These calculated values have been blurred a little, so none is exact

## C [Fd-3m], N migration by the interstitial mechanism, diamond-cubic, charge 0, unpaired electrons: 1
approximate r2SCAN results
migration barrier (in all three dimensions): 2.14 eV